Properties predicted by machine learning for known or invented materials (not simulated directly).

At the ML-r²SCAN level, CaLaNiIn in Amm2, orthorhombic shows an elastic tensor component C33 of 66 GPa.
According to ML-r²SCAN, YNi2Ge2 in I4/mmm, tetragonal has an elastic tensor component C33 of 198 GPa.
At the ML-r²SCAN level, Sr2Rh4PtSn3 in P-4m2 shows an elastic tensor component C33 of 154 GPa.
According to ML-r²SCAN, AgZr2S4 in Cm has an elastic tensor component C33 of 98 GPa.